Surrogate-model predictions

## PdSb2(100)/CuAu(001)
estimated r2SCAN+rVV10 results
interfacial work of separation: 2.28 J/m^2

## Fm-3m CaF2(111) on Fm-3m K2S(111)
estimated r2SCAN+rVV10 results
interfacial work of separation: 0.22 J/m^2

## I4/mmm Pt2Si(101) on Cmcm Al2TiO5(010)
estimated r2SCAN+rVV10 results
remark: this method failed a lab check: work of separation
interfacial work of separation: 0.78 J/m^2

## TiW(111) [bcc (111)]/Ru5Si3(110)
estimated r2SCAN+rVV10 results
interfacial work of separation: 5.29 J/m^2

## MgAu(100)/Sr3GeO(010)
estimated r2SCAN+rVV10 results
remark: this method failed a lab check: work of separation
interfacial work of separation: 1.21 J/m^2

## TiIr3(110)/TiO(20-1)
estimated r2SCAN+rVV10 results
interfacial work of separation: 4.07 J/m^2

## Ama2 Sr2SnS4(100) on Fm-3m RbH(110)
estimated r2SCAN+rVV10 results
interfacial work of separation: 0.65 J/m^2

## NdS(100)/GeS(100)
estimated r2SCAN+rVV10 results
remark: this method failed a lab check: work of separation
interfacial work of separation: 0.91 J/m^2

## ZrAl3(101)/SrMg2As2(0001)
estimated r2SCAN+rVV10 results
remark: this method failed a lab check: work of separation
interfacial work of separation: 1.18 J/m^2

## Cu15Si4(110)/SmRh(110)
estimated r2SCAN+rVV10 results
interfacial work of separation: 2.88 J/m^2

## I4/mmm TaNi2(112) on Pa-3 ZnSe2(100)
estimated r2SCAN+rVV10 results
remark: this method failed a lab check: work of separation
interfacial work of separation: 3.54 J/m^2

## Fm-3m CoSi2(111) on Fm-3m Cs2TeBr6(111)
estimated r2SCAN+rVV10 results
remark: this method failed a lab check: work of separation
interfacial work of separation: 0.36 J/m^2